Estimates for ideal, clean interfaces

cubic ZrO2(111) with a monoclinic HfTe3(001) overlayer by ML-r2SCAN+rVV10 (remark: this method failed a lab check: work of separation) → work of separation 0.3 J/m²
orthorhombic CsPbBr3(010) with a TaN(10-10) [P-6m2] overlayer by ML-r2SCAN+rVV10 (remark: this method failed a lab check: work of separation) → work of separation 0.4 J/m²
C2/m CuAl(001) on Pm-3m ZrRh3(100) by ML-r2SCAN+rVV10 → work of separation 5.5 J/m²
hexagonal LaCu2(10-11) with a hexagonal MnAs(10-11) overlayer by ML-r2SCAN+rVV10 → work of separation 2.3 J/m²
R-3m MoB2(10-14) on Pnma YCuS2(100) by ML-r2SCAN+rVV10 (remark: this method failed a lab check: work of separation) → work of separation 1.4 J/m²
P-6m2 WC(10-10) on P42/n Nb3Si(100) by ML-r2SCAN+rVV10 → work of separation 4.3 J/m²
hexagonal Nd(0001) with a NiAs-type RhTe(10-10) overlayer by ML-r2SCAN+rVV10 → work of separation 2.5 J/m²
C49 ZrSi2(010) with a tetragonal CoPt(100) overlayer by ML-r2SCAN+rVV10 → work of separation 4.9 J/m²
cubic GaP(110) with an orthorhombic SrBi2Ta2O9(100) overlayer by ML-r2SCAN+rVV10 → work of separation 0.9 J/m²
cubic CuCl(110) with a tetragonal TiGa3(112) overlayer by ML-r2SCAN+rVV10 (remark: this method failed a lab check: work of separation) → work of separation 1.1 J/m²
Al(001) deposited on calcite-type MgCO3(10−14) by ML-r2SCAN+rVV10 (remark: this method failed a lab check: a work of adhesion's change between two substrates) → work of separation 0.3 J/m²
Au(001) on ZrSi2(001) (C49 structure) by ML-r2SCAN+rVV10 (remark: this method has passed no lab check, and failed one on pairs that react) → work of separation 2.7 J/m²
Os(0001) deposited on Ti-terminated 211 MAX-type Ti2AlC(0001) by ML-r2SCAN+rVV10 (remark: this method has passed no lab check, and failed one on pairs that react) → work of separation 5.8 J/m²
tetragonal FeNi(001) with a tetragonal Ba2Nb5O9(001) overlayer by ML-r2SCAN+rVV10 → work of separation 2.2 J/m²
orthorhombic KAs(001) with a cubic Mg2Ge(110) overlayer by ML-r2SCAN+rVV10 → work of separation 0.4 J/m²
orthorhombic Cr3C2(001) with a tetragonal PaAs2(001) overlayer by ML-r2SCAN+rVV10 → work of separation 3.2 J/m²